Calculated results with some random noise added

Formula & Symmetry & Case & Theory & Remark & Result \\
\hline
monoclinic hafnium(IV) oxide & - & F_i–Y_Hf complex & approximate HSE06 & the host may rearrange around Y_Hf–F_i(-1); Y_Hf–F_i can rearrange into a lower defect; the host may rearrange around F_i(0); F_i can rearrange into a lower defect & E_bind (Y_Hf^{1-} + F_i^{0} -> (Y_Hf–F_i)^{1-}, positive means attraction) 0.49 eV \\
cubic diindium trioxide & - & H_i–Zr_In complex & approximate HSE06 & - & E_bind (neutral defects, positive means attraction) -0.28 eV \\
HfZrO4 & Pc & C on O's site next to La on Zr's site, an ordered alloy & approximate HSE06 & - & E_bind (C_O^{2-} + La_Zr^{1-} -> (C_O–La_Zr)^{3-}, positive means attraction) -0.69 eV \\
β-gallium sesquioxide & C2/m & Ti_Ga–N_O complex & approximate HSE06 & - & E_bind (N_O^{1-} + Ti_Ga^{1+} -> (N_O–Ti_Ga)^{0}, positive means attraction) 0.87 eV \\
2H-tungsten(IV) sulfide & - & H_i–O_S complex & approximate HSE06 & - & E_bind (n-type limit, EF = Ec, positive means attraction) 0.26 eV \\
zinc-blende gallium monophosphide & - & H_i–Mg_Ga complex & approximate HSE06 & - & E_bind (EF = Ev + Eg/2, positive means attraction) 0.93 eV \\
diamond cubic Si & Fd-3m & As on Si's site next to interstitial N & approximate HSE06 & - & E_bind (As_Si^{1+} + N_i^{1+} -> (As_Si–N_i)^{2+}, positive means attraction) -0.26 eV \\
anatase TiO2 & I41/amd & Mg on Ti's site next to N on O's site & approximate HSE06 & - & E_bind (Mg_Ti^{2-} + N_O^{1-} -> (Mg_Ti–N_O)^{3-}, positive means attraction) -0.79 eV \\
alpha-quartz silicon(IV) oxide & P3_221 & Zr_Si–Ga_Si complex & approximate HSE06 & the host may rearrange around Ga_Si–Zr_Si(+1) & E_bind (Ga_Si^{1+} + Zr_Si^{0} -> (Ga_Si–Zr_Si)^{1+}, positive means attraction) 0.05 eV \\
β-trisilicon tetranitride & - & P_Si–Hf_Si complex & approximate HSE06 & - & E_bind (Hf_Si^{0} + P_Si^{1+} -> (Hf_Si–P_Si)^{1+}, positive means attraction) 0.53 eV \\
4H-SiC & P63mc & P on C's site next to interstitial O & approximate HSE06 & - & E_bind (n-type limit, EF = Ec, positive means attraction) 0.91 eV \\
alpha-aluminum(III) oxide & R-3c & Zr_Al–Cl_O complex & approximate HSE06 & - & E_bind (EF = Ev + Eg/2, positive means attraction) -0.38 eV \\